Estimated by a model fitted to DFT

| compound | method | remark | work of separation W_sep [J m⁻²] |
|---|---|---|---|
| rhombohedral InSe(0001) covered by hexagonal TaSi2(10-11) | surrogate r2SCAN+rVV10 | this method failed a lab check: work of separation | 0.54 |
| C2/m Ni3Sn4(100) on P-62m TaN(10-11) | surrogate r2SCAN+rVV10 | - | 2.7 |
| cubic NaF(100) covered by cubic VH2(110) | surrogate r2SCAN+rVV10 | this method failed a lab check: work of separation | 0.53 |
| Pm-3m HoHg(111) on P63/mmc Pt2B(10-10) | surrogate r2SCAN+rVV10 | - | 3.38 |
| P213 CoSi(100) on Fm-3m AcH2(111) | surrogate r2SCAN+rVV10 | - | 2 |
| orthorhombic PtGe(001) covered by cubic ScB12(100) | surrogate r2SCAN+rVV10 | - | 2.35 |
| rhombohedral ZnSnF6(01-12) covered by antifluorite Li2O(111) | surrogate r2SCAN+rVV10 | - | 0.42 |
| TaN(11-20) (P-6m2) covered by L12 CuAu3(100) | surrogate r2SCAN+rVV10 | - | 3.19 |
| I4/m Hf5Te4(110) on Fm-3m Rh2P(110) | surrogate r2SCAN+rVV10 | - | 2.04 |
| Fd-3m LuIr2(100) on Pm-3m TiIr3(100) | surrogate r2SCAN+rVV10 | - | 5.14 |
| P42/mnm MnF2(101) on P-31m CaSb2O6(11-20) | surrogate r2SCAN+rVV10 | - | 1.6 |
| trigonal BeF2(10-11) covered by cubic TaC(100) | surrogate r2SCAN+rVV10 | this method failed a lab check: work of separation | 0.9 |
| tetragonal PbTiO3(100) covered by trigonal CaMg2As2(10-11) | surrogate r2SCAN+rVV10 | - | 1.37 |
| tetragonal AgInSe2(103) covered by cubic LaMg2(111) | surrogate r2SCAN+rVV10 | this method failed a lab check: work of separation | 2.31 |
| tetragonal Nb5Te4(100) covered by hexagonal Cd(0001) | surrogate r2SCAN+rVV10 | - | 0.36 |
| tetragonal SrGa4(103) covered by TiSi2(001) (Cmcm) | surrogate r2SCAN+rVV10 | - | 1.66 |